Estimated by a model fitted to DFT

{"compound": "R-3m CuRhO2(10-11) on F-43m TiCoSb(100)", "method": "ML-r2SCAN+rVV10", "W_sep [J/m²]": 2.7}
{"compound": "P6/mmm LaZn5(11-21) on P6222 NbGe2(10-10)", "method": "ML-r2SCAN+rVV10", "W_sep [J/m²]": 2.5}
{"compound": "R-3m Pt2Te3(0001) on P6/mmm YGa2(10-11)", "method": "ML-r2SCAN+rVV10", "W_sep [J/m²]": 0.9}
{"compound": "RuO2(100) (P4_2/mnm)/TlBr(110) (Pm-3m)", "method": "ML-r2SCAN+rVV10", "remark": "this method failed a lab check: work of separation", "W_sep [J/m²]": 0.6}
{"compound": "Nb2AlC(0001) (P6_3/mmc)/Mo(110) (Im-3m)", "method": "ML-r2SCAN+rVV10", "W_sep [J/m²]": 5.3}
{"compound": "Li2SiO3(100) with an Os(0001) overlayer", "method": "ML-r2SCAN+rVV10", "remark": "this method failed a lab check: a work of adhesion's change between two substrates", "W_sep [J/m²]": 0.6}
{"compound": "B-ended Ta2B(001) with a W(110) overlayer", "method": "ML-r2SCAN+rVV10", "remark": "this method has passed no lab check, and failed one on pairs that react", "W_sep [J/m²]": 6}
{"compound": "Ag3Sn(100) (Pmmn)/CsBr(110) (Pm-3m)", "method": "ML-r2SCAN+rVV10", "remark": "this method failed a lab check: work of separation", "W_sep [J/m²]": 0.4}
{"compound": "LaTe(100) (Fm-3m)/Co2AlSi2(11-20) (P-3m1)", "method": "ML-r2SCAN+rVV10", "W_sep [J/m²]": 1.7}
{"compound": "YSi(010) (Cmcm)/LaAsTe(101) (Pnma)", "method": "ML-r2SCAN+rVV10", "remark": "this method failed a lab check: work of separation", "W_sep [J/m²]": 1.1}
{"compound": "Fm-3m VN(100) on P63/mmc Lu(0001)", "method": "ML-r2SCAN+rVV10", "W_sep [J/m²]": 3.2}
{"compound": "Co(0001) on TiAl-ended Ti3AlN(111) (antiperovskite structure)", "method": "ML-r2SCAN+rVV10", "remark": "this method has passed no lab check, and failed one on pairs that react", "W_sep [J/m²]": 4.8}
{"compound": "TiSi2(111) (Fddd)/ZrSe3(101) (P2_1/m)", "method": "ML-r2SCAN+rVV10", "remark": "this method failed a lab check: work of separation", "W_sep [J/m²]": 0.9}
{"compound": "YZn(100) (Pm-3m)/ScAl3(111) (Pm-3m)", "method": "ML-r2SCAN+rVV10", "W_sep [J/m²]": 2.4}
{"compound": "CuPd(110) on Ni2Si(210) (Co2Si structure)", "method": "ML-r2SCAN+rVV10", "remark": "this method has passed no lab check, and failed one on pairs that react", "W_sep [J/m²]": 3.8}
{"compound": "Nb3B4(001) (Immm)/Nb2AlC(0001) (P6_3/mmc)", "method": "ML-r2SCAN+rVV10", "W_sep [J/m²]": 4.7}
{"compound": "Pt(001) on GeO2(110) (rutile structure)", "method": "ML-r2SCAN+rVV10", "remark": "this method failed a lab check: a work of adhesion's change between two substrates", "W_sep [J/m²]": 1.1}
{"compound": "Pm-3n V3Sb(110) on Pm-3m YB6(110)", "method": "ML-r2SCAN+rVV10", "W_sep [J/m²]": 5.5}
{"compound": "Pnnm Ti2Se(110) on P-3m1 TiTe2(0001)", "method": "ML-r2SCAN+rVV10", "W_sep [J/m²]": 1.8}
{"compound": "PbS(111) (Fm-3m)/BaTiO3(110) (P4mm)", "method": "ML-r2SCAN+rVV10", "W_sep [J/m²]": 0.3}
{"compound": "Pm-3m YbPd(110) on Pm-3m LaZn(110)", "method": "ML-r2SCAN+rVV10", "W_sep [J/m²]": 2.1}
{"compound": "Im-3m Li(100) on Pm-3m TaIr3(100)", "method": "ML-r2SCAN+rVV10", "W_sep [J/m²]": 3.3}
{"compound": "Sr-ended SrSnO3(010) with a Cu(111) overlayer", "method": "ML-r2SCAN+rVV10", "remark": "this method failed a lab check: a work of adhesion's change between two substrates", "W_sep [J/m²]": 1.1}
{"compound": "Zr5Al3C(10-11) (P6_3/mcm)/V(110) (Im-3m)", "method": "ML-r2SCAN+rVV10", "W_sep [J/m²]": 3.8}